Estimated by a model fitted to DFT

| formula | space group | case | functional | remark | result |
|---|---|---|---|---|---|
| monoclinic HfO2 | - | F_i interstitial paired with a Mn_i interstitial | estimated HSE06 | - | binding energy (positive if they attract) (Fermi level at mid-gap) 0.79 eV |
| hexagonal La2O3 | - | C in place of one O atom next to Re at a La site | ML-HSE06 | - | binding energy with pair and constituents neutral 3.09 eV |
| ZrSiO4 | I41/amd | Ca at a site normally held by Si next to one P atom in place of a host Si atom | ML-predicted HSE06 | - | energy gain upon Ca_Si(-2) + P_Si(-1) → Ca_Si–P_Si(-3) -0.09 eV |
| 4H-SiC | - | Ti substituting for Si paired with a Co atom at an interstitial site | ML-estimated HSE06 | - | binding energy evaluated at the valence band's top 0.53 eV |
| zinc-blende ZnTe | - | H interstitial in charge state -1 | ML-estimated HSE06 | - | rate-limiting migration barrier 0.87 eV |
| litharge-type SnO | - | W interstitial with charge +6 | surrogate r2SCAN | - | activation energy for migration 1.59 eV |
| rhombohedral perovskite LaAlO3 | - | Re on Al's site next to interstitial H | ML-predicted HSE06 | shallow levels aren't counted | position of the +4/+3 level above the VBM 2.04 eV |
| wurtzite AlN | P63mc | C_Al substitutional defect and a single C atom replacing N side by side | estimated HSE06 | shallow levels aren't counted | thermodynamic 0/-2 level above the valence band 4.6 eV |
| TaC | Fm-3m | vacancy-mediated F_C (V_C partner), rock-salt | estimated r2SCAN | - | migration barrier 2.87 eV |
| Ga2O3 | - | Si_O–V_O pair, q = 0, β-phase | ML-r2SCAN | - | rate-limiting migration barrier 2.83 eV |
| bixbyite In2O3 | - | one Ba atom in place of a host In atom with the Cl_i defect as its nearest neighbour | ML-predicted HSE06 | - | complex binding energy with E_F at the conduction band's bottom 0.73 eV |
| α-quartz SiO2 | - | C_Si-Cr_i pair | estimated HSE06 | shallow levels aren't counted | transition level above valence band (-1/-2) 7.29 eV |
| CdTe | F-43m | interstitial Pd atom, q = 0, zinc-blende | surrogate r2SCAN | - | activation energy for migration 0.47 eV |
| HfSiO4 | I41/amd | interstitial Ru diffusion, zircon-type, charge 0 | ML-estimated HSE06 | - | kinetic barrier to long-range diffusion 1.04 eV |
| Hf0.5Zr0.5O2 in hafnia's polar orthorhombic form, with Hf and Zr in alternate (001) planes | - | nearest-neighbor pair of an In_Zr substitution and an Al atom occupying a Hf site | surrogate HSE06 | shallow levels aren't counted | thermodynamic +1/0 level above the valence band 0.53 eV |
| TiO2 | I41/amd | +1 state of F on O moving with a neighbouring V_O, anatase | ML-estimated r2SCAN | - | migration barrier 2.29 eV |